ML estimates for real and hypothetical materials

## BaSc6Ti4(2 1 0) surface (space group P4/mmm)
ML-r²SCAN results
γ_surf: 1.09 J/m2

## Cd2MnO8V2 (space group R3)
ML-r²SCAN+U results
hole eff. mass: 6.1 m₀

## Ag3KO12Ta4 (space group R3)
ML-r²SCAN results
E_f: -2.41 eV atom⁻¹

## Ba3OSn4 (space group P21/c)
ML-r²SCAN+rVV10 results
estimated bandgap: 0.63 eV